# Neural-network predictions for known or invented materials

When CuLa₅K₂N₂F₉ (P4̄m2) is calculated with ML-r2SCAN+U, the bare plasma frequency ωpl is 1.94 eV.
When the (210) facet of titanium cobalt germanide (TiCoGe) (Pnma) is calculated with ML-r²SCAN, the WF is 4.52 eV.
When an amorphous SiO₂/HfO₂ stack with an oxide layer whose cations are 50% thulium and 50% vanadium is calculated with ML-r²SCAN (remark: a learned potential made the glass; this method failed a lab check; the HfO2 is largely crystalline), the Vt shift is -0.137 V.
We ran ML-HSE on scandium technetium molybdenum oxide (Sc₆TcMo₂O₁₇) (P1̄) and found that its high-frequency relative permittivity is 5.27.
We ran ML-r2SCAN+rVV10 on a (101̄)-oriented Li₂GeSe₂ surface (P2₁/m) and found that its VBM depth below vacuum is 4.42 eV.
We ran ML-r2SCAN+rVV10 on a dilute Mn solute on Ta's site in Ta (P63/mmc) and found that its heat of solution ΔH_sol from the pure element is 0.25 eV.
We ran ML-HSE on the point defect K_Ba in BaSiP₂O₈ (C2/m) (remark: further charges may be stable) and found that its charge-state transition level (-/0) referenced to the VBM is 0.43 eV.
When the (203) surface of In5GeSb3Te (P1) is calculated with ML-r²SCAN, the surface energy is 0.45 J m-2.
We ran ML-r²SCAN on MnYAuIn intermetallic (Pmmm) and found that its bare plasma frequency ωpl is 4.13 eV.
When a (001)-oriented Ta₅SiAs₂ surface (I4/mcm) is calculated with ML-r2SCAN+rVV10, the WF is 4.10 eV.
When the CuAlS₂(110)/KCl(100) interface is calculated with ML-r2SCAN+rVV10 with HSE06 band edges, the VBM of CuAlS₂ relative to KCl is 2.62 eV.
We ran ML-HSE on C₆H₂N₂TeBr₂ (P2₁/c) and found that its high-frequency relative permittivity is 3.89.
We ran ML-r2SCAN+rVV10 on the (101) surface of UO2(GeO3) (P21/m) and found that its VBM depth below vacuum is 7.88 eV.
When an amorphous SiO₂/HfO₂ stack with an oxide layer whose cations are 50% silver and 50% titanium is calculated with ML-r²SCAN (remark: a learned potential made the glass; this method failed a lab check; the HfO2 is largely crystalline), the Vt shift is -0.639 V.
We ran ML-r2SCAN+rVV10 on UGe₁₀H₂₀Cl₄O₁₈ (P2₁2₁2₁) and found that its effective mass (holes) is 11.4 mₑ.
When Al0.6875Ga0.3125As0.5625Sb0.4375/In0.4375Ga0.5625As on InP(001) is calculated with ML-HSE06 + SOC (remark: this method failed a lab check), the VBM of Al₀.₆₈₇₅Ga₀.₃₁₂₅As₀.₅₆₂₅Sb₀.₄₃₇₅ relative to In₀.₄₃₇₅Ga₀.₅₆₂₅As is 0.03 eV.